Estimates for ideal, clean interfaces

interface between La(111) and Ta₂C(011̄1)
functional: ML-predicted r2SCAN+rVV10
remark: this method has passed no lab check, and failed one on pairs that react
work of separation: 2.6 J/m^2

Pm3̄m HfIr₃(100) with a Fm3̄m TbTe(100) overlayer
functional: ML-predicted r2SCAN+rVV10
work of separation: 3 J/m^2

Fm-3m HfO2(111) on Pbam Pb3O4(110)
functional: ML-predicted r2SCAN+rVV10
work of separation: 0.7 J/m^2

P3̄m1 CaZn₂P₂(101̄1) with a P6₃/mmc Ti₂AlC(0001) overlayer
functional: ML-predicted r2SCAN+rVV10
remark: this method failed a lab check: work of separation
work of separation: 2.3 J/m^2

I4̄2d CuInS₂(103) with a Fm3̄m Al(111) overlayer
functional: ML-predicted r2SCAN+rVV10
remark: this method failed a lab check: work of separation
work of separation: 1.3 J/m^2

Cu(001) on Li2O(111) (antifluorite structure)
functional: ML-predicted r2SCAN+rVV10
remark: this method failed a lab check: a work of adhesion's change between two substrates
work of separation: 0.7 J/m^2

P6/mmm YB₂(101̄1) with an Ibam Ti₆Ge₅(010) overlayer
functional: ML-predicted r2SCAN+rVV10
work of separation: 2.5 J/m^2

Fm-3m Au(111) on P-3m1 Sc2C(0001)
functional: ML-predicted r2SCAN+rVV10
work of separation: 3.5 J/m^2